1. trigonal BaBiPO6 [P-31c, No. 163]: ML-r²SCAN effective hole mass 5.0 m0